Estimated by a model fitted to DFT

formula  case  functional  remark  thermodynamic +1/0 level above the valence band [eV]
monoclinic HfO2  first-neighbour pair formed by one K atom in place of a host Hf atom and Y occupying one Hf site  ML-predicted HSE06  shallow levels aren't counted  0.44